PrCo2As2 [I212121] was studied in ML-DFT (r2SCAN) (remark: 4f levels left out), where its estimated band gap equals 0.00 eV.
an InxGa1−xAs (x = 0.375)/Al0.875Ga0.125As0.75Sb0.25 heterostructure, (001) orientation, at the in-plane lattice constant of In0.125Al0.875Sb was studied in ML-HSE06 + SOC (remark: this method failed a lab check), where its hole barrier from the first layer into the second equals 0.19 eV.
ZrH2(101) (I4/mmm) deposited on MoS2(0001) (P63/mmc) was studied in ML-r2SCAN+rVV10 with HSE06 band edges (remark: this method failed a lab check), where its electron barrier equals 0.43 eV.
VW2O6 [P42/mnm] was studied in ML-DFT (r2SCAN), where its shear modulus equals 107 GPa.